Compound & Symmetry & System & Theory & Remark & Result \\
\hline
tetragonal NaZnSb & P4/nmm, no. 129 & - & ML-r2SCAN meta-GGA & - & plasma frequency ω$_p$ 1.17 eV \\
stack of two AlCoTe$_3$ monolayers & - & - & ML-r²SCAN+rVV10 & this method failed a lab check & work of adhesion (W$_{ad}$) 0.307 J m-2 \\
non-crystalline Y$_{0.53}$H$_{0.47}$ (2.073 g/cc) & - & - & ML-r2SCAN meta-GGA & a learned potential made the glass & ε$_s$ 14.4 \\
orthorhombic Be$_4$Zn$_2$Ga$_3$Cu$_3$Te$_{12}$ & Aem2, no. 39 & at 300 K & ML-r2SCAN meta-GGA & - & κ$_{lat}$ without phonon-isotope scattering 9.2 W/(m·K) \\
non-crystalline W$_{0.76}$N$_{0.24}$ & - & - & ML-r2SCAN meta-GGA & a learned potential made the glass & E$_{form}$ 0.17 eV atom⁻¹ \\
monoclinic TiTc & C2/m, no. 12 & - & ML-r2SCAN meta-GGA & - & elastic shear modulus 87 GPa \\
InGaP$_2$(100) [zincblende (110)]/KBr(100) stack & - & - & ML-r²SCAN+rVV10 & this method failed a lab check & ideal work of separation (W$_{sep}$) 0.23 J m-2 \\
hexagonal Hf$_5$MgSn$_3$ & P6$_3$/mcm, no. 193 & (10$\bar{1}$0)-oriented surface & ML-r2SCAN meta-GGA & - & vacuum work function 4.26 eV \\
interface of InAlAs (In fraction 0.6875) with GaAsSb (Sb fraction 0.6875), (001) orientation, at the in-plane lattice constant of AlAs$_{0.5625}$P$_{0.4375}$ & - & - & ML-HSE06 with spin–orbit coupling & this method failed a lab check & valence band step from GaAs$_{0.3125}$Sb$_{0.6875}$ to In$_{0.6875}$Al$_{0.3125}$As -0.80 eV \\
tetragonal Mn$_2$CoIr & P4/mmm, no. 123 & (201)-oriented surface & ML-RPBE & - & E$_{ads}$(O) from RPBE -0.55 eV \\
orthorhombic La$_2$Lu$_4$Ta$_3$N$_9$O$_3$ & Immm, no. 71 & - & ML-r2SCAN meta-GGA & - & E$_{form}$ -2.17 eV atom⁻¹ \\
amorphous Fe72Y28 & - & - & ML-r2SCAN meta-GGA & a learned potential made the glass; the modulus is about 15% above a fully relaxed glass's & Young modulus 76 GPa \\
TaN(10$\bar{1}$0) [P$\bar{6}$m2]/CaS(100) contact & - & - & ML-r²SCAN+rVV10 with HSE06 band edges & this method failed a lab check & Schottky barrier Φ$_n$ 2.72 eV \\
LaCuS2 & P21/c & Sb on S's site & ML-HSE06 hybrid DFT & further charges may be stable & (+1/0) donor level above the valence band 0.42 eV \\
tetragonal Li$_2$Cu$_6$Al & P4$_2$/mnm, no. 136 & point defect V$_{\mathrm{Li}}^{0}$, Li-rich & ML-r2SCAN meta-GGA & - & formation energy E$_f$ 1.23 eV \\
interface of AlPSb (Sb fraction 0.4375) with In$_{0.3125}$Al$_{0.4375}$Ga$_{0.25}$As, (001) orientation, at the in-plane lattice constant of GaAs & - & - & ML-HSE06 with spin–orbit coupling & this method failed a lab check & valence band step from In$_{0.3125}$Al$_{0.4375}$Ga$_{0.25}$As to AlP$_{0.5625}$Sb$_{0.4375}$ 0.13 eV \\